a-SiO2-La2O3-Y2O3 (molar ratio 63:18.5:18.5) was studied in an ML model of a learned potential, where its ρ_mass equals 4.4 g/cc.
Within an ML model of a learned potential, a-S71Ge24Si5 is found to have a ρ_mass of 2.2 g/cc.
Within an ML model of a learned potential, amorphous Y13Se87 is found to have a ρ_mass of 4.3 g/cc.
Within an ML model of a learned potential, amorphous Si68Al26Sc6 oxynitride with 37% N is found to have a ρ_mass of 2.8 g/cc.
Within an ML model of a learned potential, a-Al2O3-SiO2-Sc2O3 (molar ratio 32.9:63:4.1) is found to have a ρ_mass of 2.6 g/cc.
a-Al2O3-Y2O3-GeO2 (molar ratio 58:20.5:21.4) was studied in an ML model of a learned potential, where its ρ_mass equals 3.6 g/cc.
Within an ML model of a learned potential, amorphous As78La22 oxide is found to have a ρ_mass of 4.2 g/cc.
a-Te56Ge37Se7 was studied in an ML model of a learned potential, where its ρ_mass equals 5.2 g/cc.
Within an ML model of a learned potential, amorphous Si51Cu43Ti6 oxide is found to have a ρ_mass of 2.9 g/cc.
a-Te67As33 was studied in an ML model of a learned potential, where its ρ_mass equals 5.5 g/cc.
amorphous Sc35Si28Ti21Ta16 oxide was studied in an ML model of a learned potential, where its ρ_mass equals 4.1 g/cc.
a-Si0.79Y0.21O1.43N0.31 was studied in an ML model of a learned potential, where its ρ_mass equals 3.0 g/cc.